Within ML-HSE06, CsRbRhTe2 in No. 44 is found to have a predicted Eg of 1.05 eV.
Within ML-r²SCAN, Y4Ni2Pt5Au3 in No. 160 (remark: without LO-TO splitting) is found to have a top zone-centre optical mode of 227 cm^-1.
Lu2Zr6NiN7 in F-43m was studied in ML-r²SCAN, where its K0 equals 216 GPa.
NiZnAl4 in No. 125 was studied in ML-r²SCAN, where its K0 equals 102 GPa.
The neutral barium vacancy (VBa) in BaSc4Bi9Pd11 in No. 38 (barium-rich environment) was studied in ML-r²SCAN, where its formation energy E_f equals 3.31 eV.
Rb2Ba6CuTa3Nb6O30 in No. 10 was studied in ML-r²SCAN (remark: without LO-TO splitting), where its top zone-centre optical mode equals 909 cm^-1.
TiB2 on α-Ga2O3(11-20) was studied in ML-r²SCAN with HSE06 band edges (remark: this method failed a lab check), where its n-type Schottky barrier height equals 0.38 eV.
Within ML-r²SCAN, the neutral barium vacancy (VBa) in BaCa2Zn in No. 99 (barium-rich environment) is found to have a formation energy E_f of 1.38 eV.
Within ML-r²SCAN+rVV10, the Cd–Ga antisite pair in CdGaAsS in No. 31 (charge: 0) is found to have a site-exchange energy for two neighboring atoms of 0.79 eV.
Within ML-r²SCAN, a Mg6InSb4I3(11-20) slab in No. 146 is found to have a surface energy per unit area of 0.35 J m⁻².
amorphous Te0.56Nb0.29Ti0.15O2.145 was studied in ML-r²SCAN+rVV10 (remark: a learned potential made the glass), where its E-modulus equals 59 GPa.
amorphous Si0.7C0.15B0.1H0.05 (2.348 g/cm3) was studied in ML-r²SCAN (remark: a learned potential made the glass), where its static dielectric constant ε0 equals 17.9.